formula & symmetry & case & theory & remark & result \\
\hline
GaAsP (P fraction 0.125)/In$_{0.25}$Ga$_{0.75}$As$_{0.0625}$P$_{0.9375}$ on GaAs(001) & - & - & ML-HSE06 with spin–orbit coupling & this method failed a lab check & electron barrier from the first layer into the second 0.18 eV \\
tetragonal thallium lead iodide (TlPb$_{2}$I$_{5}$) & I4/mcm, No. 140 & (100)-oriented surface & an ML model of the study of adsorption in HSE06+D4 (starting from r2SCAN+rVV10's structures) & - & adsorption energy of CO by HSE06+D4 -0.21 eV \\
Ba4Li4Al3InTe12 & Cmcm & (023) surface & ML-r2SCAN+rVV10 & - & ionization potential 4.90 eV \\
orthorhombic Ti-Rh-Pd-Cu compound TiRhPdCu & Pmmm, No. 47 & - & ML-r2SCAN meta-GGA & - & predicted band gap 0.00 eV \\
Cs2K4Co2Te5 & P42/mnm & - & ML-r2SCAN+rVV10 & - & energy of formation -0.90 eV per atom \\
TaVSi2O8 & P21/m & - & ML-r2SCAN+U & - & shear modulus 60 GPa \\
orthorhombic Sc-Pt-Zn compound Sc$_{3}$Pt$_{4}$Zn$_{4}$ & Immm, No. 71 & - & ML-r2SCAN meta-GGA & - & predicted band gap 0.00 eV \\
Cs2Tm2CdHgTe3S3 & P-1 & - & ML-r2SCAN+rVV10 & - & mean lattice thermal conductivity with one isotope of each element at 300 K by the Boltzmann equation in r2SCAN 0.68 W/(m K) \\
orthorhombic lutetium rhodium boride (Lu$_{2}$Rh$_{3}$B$_{6}$) & Cmmm, No. 65 & (041)-oriented surface & ML-r2SCAN meta-GGA & - & work function 4.14 eV \\
SrGeTeO$_{6}$(0001) [P312]/Y$_{2}$GeO$_{5}$(20$\bar{1}$) [C2/c] & - & - & ML-r2SCAN+rVV10 & this method failed a lab check & work of separation 0.90 J/m² \\
AgAuTeSe3 & P21/m & - & ML-r2SCAN+rVV10 & - & plasma frequency 0.31 eV \\
glassy Te$_{77}$Al$_{14}$S$_{9}$ & - & - & ML-r2SCAN with HSE06's shift & a learned potential made the glass; this method failed a lab check & predicted Tauc gap 0.64 eV \\